Predictions of a model fitted to DFT (not simulated directly)

Formula, Space group, Theory, Imaginary part of the dielectric constant due to interband transitions at 5 eV
Mn6W, I4/mmm, ML-DFT (r2SCAN), 10.1
YMg3Pb, P21/m, ML-DFT (r2SCAN), 4.10
Y2NiIr, Amm2, ML-DFT (r2SCAN), 6.32
Sc4ZrHfAs4, R3m, ML-DFT (r2SCAN), 9.6
ordered V5Sn1.5Ge1.5, P-3c1, ML-DFT (r2SCAN), 11.1
La3InN, Pm-3m, ML-DFT (r2SCAN), 7.58
CdTi, P4/nmm, ML-DFT (r2SCAN), 5.99
Hf4B4Zn, I4/mmm, ML-DFT (r2SCAN), 8.7